# Approximate values from a learned model for real and hypothetical materials (not first-principles results)

ML-r2SCAN gives Sc and Bi on each other's sites in Bi3ScO6 (R-3) (charge: 0) an energy to exchange two nearby atoms of 0.8 eV.
ML-r2SCAN predicts that Ta and Ge on each other's sites in Rh2TaGe (I41md) (charge: 0) has an energy to exchange two nearby atoms of 0.9 eV.
ML-r2SCAN gives Sr and Y on each other's sites in SrY2Cu2O6 (I4/mmm) (charge: 0) an energy to exchange two nearby atoms of 1.2 eV.
ML-r2SCAN predicts that Mg and O on each other's sites in MgO3V (R3c) (charge: 0) has an energy to exchange two nearby atoms of 8.6 eV.